Surrogate-model predictions

tetragonal Hf₃Ge(100)/monoclinic HfSe₃(101̄) stack / estimated r²SCAN+rVV10 (remark: this method failed a lab check: work of separation) / separation work: 3.29 J/m²
ilmenite-type CaSnO₃(011̄2)/tetragonal Si₃Ge(210) [diamond structure (310)] stack / estimated r²SCAN+rVV10 / separation work: 1.87 J/m²
hexagonal Cr₂AlC(0001)/orthorhombic FeAl₆(001) stack / estimated r²SCAN+rVV10 / separation work: 4.58 J/m²
hexagonal Y₅Ge₃(101̄0)/hexagonal V₂AlC(101̄0) stack / estimated r²SCAN+rVV10 / separation work: 2.03 J/m²
tetragonal CuAl₂(110)/monoclinic V₂O₅(001) stack / estimated r²SCAN+rVV10 (remark: this method failed a lab check: work of separation) / separation work: 2.59 J/m²
hexagonal Zr₅Si₃(0001)/rhombohedral Al₂O₃(0001) stack / estimated r²SCAN+rVV10 (remark: this method failed a lab check: work of separation) / separation work: 2.64 J/m²
I41/a BaWO4(101) on I4/mmm Bi2O2Te(112) / estimated r²SCAN+rVV10 / separation work: 0.63 J/m²
orthorhombic Cu₃Sn(001)/monazite-type LaVO₄(010) stack / estimated r²SCAN+rVV10 (remark: this method failed a lab check: work of separation) / separation work: 0.49 J/m²
ThO₂(110)–W(110) interface / estimated r²SCAN+rVV10 (remark: this method failed a lab check: a work of adhesion's change between two substrates) / ideal work of separation (W_sep): 1.51 J/m²
tetragonal FePd(001)/hexagonal Mg(0001) stack / estimated r²SCAN+rVV10 / separation work: 2.98 J/m²
tetragonal HfH₂(101)/body-centered cubic Mo(110) stack / estimated r²SCAN+rVV10 / separation work: 3.61 J/m²
cubic HfB₁₂(111)/trigonal Ni₂In₃(011̄1) stack / estimated r²SCAN+rVV10 / separation work: 2.55 J/m²